Approximate values from a learned model for real and hypothetical materials (not first-principles results)

When the point defect In(Cd) in Mg8Be3Cd4NiS16 (#121) (in the growth that favours it most) is calculated with ML-r2SCAN with HSE06 band edges (remark: further charges may be stable), the formation energy for EF in the middle of the band gap is 0.05 eV.

We ran ML-r2SCAN+rVV10 on cubic TiW(110) [bcc (110)] deposited on tetragonal CuInS2(101) (remark: this method failed a lab check) and found that its interface separation energy is 3.00 J m⁻².

We ran ML-r2SCAN on RhLiTe2O8 (#148) (at 300 K) and found that its phonon thermal conductivity of the isotopically pure crystal is 8.1 W/m·K.

When YIr on AlSb(110) is calculated with ML-r2SCAN with HSE06 band edges (remark: this method failed a lab check), the Schottky barrier height for electrons is 0.81 eV.

When Ni2BeC (#160) is calculated with ML-r2SCAN, the ΔHf is 0.00 eV/atom.

When Ba2SrB4Se12S2 (#146) is calculated with ML-r2SCAN (remark: without LO-TO splitting), the highest optical phonon frequency at Γ is 752 cm^-1.

When Zn4Fe2TaSbN8 (#6) is calculated with ML-r2SCAN, the ΔHf is -0.28 eV/atom.

When Ge2S3 (#9) is calculated with ML-r2SCAN, quasi-harmonic to first order, the αV/3 at 300 K (r2SCAN) is 15.5 ×10⁻⁶ K⁻¹.

We ran ML-r2SCAN on Ir3CuC2 (Pmmm) and found that its estimated E_gap is 0.00 eV.

We ran ML-r2SCAN on the CaNb2O6(10-11) surface (#162) (from the bulk band edges) and found that its valence band maximum below the vacuum level is 7.86 eV.

We ran ML-r2SCAN+rVV10 on orthorhombic CuTe(001) deposited on rhombohedral GaF3(0001) (remark: this method failed a lab check) and found that its interface separation energy is 0.18 J m⁻².

When Ta3NbC2N2 (#166) is calculated with ML-r2SCAN, the ΔHf is -0.92 eV/atom.

We ran ML-HSE06 on N14H40In6 (#2) and found that its estimated E_gap is 3.47 eV.

When the junction between β-Al0.25In0.25Ga1.5O3 and β-(Al0.375Ga0.625)2O3, strained to β-Al1.25Ga0.75O3 (010) is calculated with an ML model of a dielectric-dependent hybrid with spin–orbit coupling (remark: this method failed a lab check), the CBO (β-Al0.75Ga1.25O3 − β-Al0.25In0.25Ga1.5O3) is 0.91 eV.

When Cd2AuGaS4 (#15) is calculated with ML-r2SCAN+rVV10, the εs is 11.2.

When Zr3Ti3Ru2O16 (#4) (at 300 K) is calculated with ML-r2SCAN, the phonon thermal conductivity of the isotopically pure crystal is 3.9 W/m·K.